# Approximate values from a learned model for possibly hypothetical materials (not first-principles results)

We ran ML-r2SCAN with hybrid band edges on the GaSb–La0.9Be0.1O1.24N0.14 interface (remark: a learned potential made the glass; this method failed a lab check) and found that its electron barrier is 1.90 eV. We ran ML-r2SCAN+rVV10 on SbSc3Te2 in Immm and found that its shear modulus is 37.6 GPa. We ran ML-r2SCAN+rVV10 on amorphous Zr67La33 oxide (remark: a learned potential made the glass) and found that its formation energy is -3.72 eV/atom. When Rb3AsS3 in P213 (at 300 K) is calculated with ML-r²SCAN, the isotopically pure lattice thermal conductivity is 0.33 W/(m K). We ran ML-r2SCAN+rVV10 on Pm-3m YAg(110) on Fm-3m YB12(111) (remark: this method failed a lab check) and found that its work of separation is 4.26 J/m². We ran ML-HSE06 with spin–orbit coupling on the junction between In0.0625Al0.1875Ga0.75As and Ga0.5In0.5As, strained to GaAs (001) (remark: this method failed a lab check) and found that its electron barrier from the first layer into the second is -0.43 eV. When monolayer SnO on a PtTe2 electrode is calculated with ML-r2SCAN+rVV10, the unrelaxed work of separation is 0.22 J/m². We ran ML-r²SCAN on ScCuNi2 in Cmcm and found that its formation energy is -0.32 eV/atom. When a neutral vacant palladium site in YPd3 in P3m1 (Pd-rich conditions) is calculated with ML-r²SCAN, the formation energy is 1.18 eV. When a V(110)/RuSi(110) (caesium chloride type) stack is calculated with ML-r2SCAN+rVV10 (remark: this method failed a lab check), the work of separation is 4.85 J/m². When a (010)-oriented Cd2MgSc2HfO8 surface in P2_1/c is calculated with ML-r²SCAN, the ionization potential is 6.06 eV. When a (10-11)-oriented Mg2Pb surface in P-62m is calculated with ML-r²SCAN, the work function is 3.76 eV. When TiAl(101) on Nb2O5(100) (B-type pentoxide structure) is calculated with ML-r2SCAN+rVV10 with HSE06 band edges, the electron barrier is 0.33 eV. When a-Ge17Si15Sb68 is calculated with ML-r²SCAN (remark: a learned potential made the glass), the static dielectric constant is 27.7. We ran ML-HSE on Pu2RuGe2 in C2/m and found that its estimated band gap is 0.00 eV. We ran ML-r²SCAN on K3MoN3 in Cmcm and found that its bulk modulus is 45.1 GPa. When a (231)-oriented Y3Hf7CoN13 surface in Ima2 is calculated with ML-r²SCAN, the surface energy is 1.65 J/m2. When Fe2Co2Ge in R3m is calculated with ML-GGA-PBEsol, the estimated band gap is 0.00 eV. When the junction between Ge and GaP0.125As0.875, strained to Si (001) is calculated with ML-HSE06 with spin–orbit coupling (remark: this method failed a lab check), the electron barrier from the first layer into the second is 0.02 eV. When LaTi2Bi2 in Cmcm is calculated with ML-r²SCAN, the estimated band gap is 0.00 eV. We ran ML-r2SCAN with HSE06 band edges on an antimony atom occupying a germanium lattice site in GeSi7 in P-43m (under the most favorable growth conditions for the defect) (remark: further charges may be stable) and found that its formation energy with Fermi level in mid gap is 0.63 eV. When the (110) surface of CeTe in Pm-3m is calculated with ML-r2SCAN+rVV10, the work function is 2.91 eV. We ran ML-r²SCAN on the a-SiO2/a-HfO2 interface with Mo–B oxide interlayer (cation ratio 75:25) (remark: a learned potential made the glass; this method failed a lab check; the HfO2 is largely crystalline) and found that its threshold shift is -0.229 V. When a fluorine atom occupying a tellurium lattice site in RbScTe2 in R-3m is calculated with ML-r2SCAN+rVV10 with HSE06 band edges (remark: further charges may be stable), the transition level above valence band (+1/0) is 1.42 eV.